## ZnCu3F8 (#21), at 300 K
ML-r2SCAN+U results
upper cut-off frequency enclosing 90% of the integrated spectral thermal conductivity κ(ω): 161 cm-1